{"formula": "Mo2B on InAs(001)", "xc": "ML-r2SCAN with HSE06 band edges", "remark": "this method failed a lab check", "n-type barrier height [eV]": -0.4}